Formula	Symmetry	Case	Method	Remark	Result
YB₁₂/Ge(110)	-	-	ML-r²SCAN with HSE06 band edges	this method failed a lab check	n-type SBH 0.47 eV
a-Al₀.₅B₀.₅O₀.₆N₀.₆/InGaAs₂ heterojunction	-	-	ML-r²SCAN with hybrid band edges	a learned potential made the glass; this method failed a lab check	electron injection barrier 3.45 eV
(CNSe3Cl)(AsF6)	P-1	-	ML-r²SCAN+rVV10	-	hole effective mass 5.6 mₑ
crystalline Al₃Re/a-Al₂O₃ stack, with 2 O/nm² at the interface	-	-	ML-r2SCAN	a learned potential made the glass; this method failed a lab check	eWF 3.76 eV
Ba2Sr4FePd2O9	Immm	-	ML-r2SCAN	-	r2SCAN high-frequency relative permittivity 5.55
Ge2Te2S	Fdd2	at 300 K	ML-r²SCAN+rVV10	-	k_L (no isotope scattering) 0.37 W/m-K
CaCuO2	R-3m	N on O's site	ML-r²SCAN with HSE06 band edges	further charges may be stable	(0/+1) charge transition level above the VBM 0.78 eV
a-Ga₂O₃–Y₂O₃–SiO₂–TiO₂ (50.4 mol% Ga₂O₃, 17.6 mol% Y₂O₃, 20.2 mol% SiO₂, 11.8 mol% TiO₂)	-	-	an ML model of a learned potential	-	mass density ρ_m 4.25 g/cm3
HfGe₂/4H-SiC(0001)	-	-	ML-r²SCAN with HSE06 band edges	this method failed a lab check	n-type SBH 1.08 eV
trigonal ScRh₃Sn₂	No. 164	-	ML-r2SCAN	-	r2SCAN plasma frequency 3.82 eV
a-Mg₂₂Te₇₈ (at.%)	-	-	ML-r²SCAN+rVV10	a learned potential made the glass	material density 5.21 g/cm3
monoclinic CaLa₂TiSe₆	No. 14	(111) facet	ML-r2SCAN	-	VBM depth below vacuum 5.53 eV
SrCeN2	R-3m	(0001) surface	ML-r2SCAN	-	E_surf 1.22 J/m^2
a-HfO₂–TeO₂ (62 mol% HfO₂, 38 mol% TeO₂)	-	-	ML-r²SCAN+rVV10	a learned potential made the glass	elastic modulus 88 GPa
1L WS₂/Fe(100)	-	-	ML-r²SCAN+rVV10 with HSE06 band edges	this method failed a lab check	n-type SBH 0.49 eV
Zn(0001)/CaWO₄(112) stack	-	-	ML-r²SCAN+rVV10 with HSE06 band edges	-	n-type SBH 1.18 eV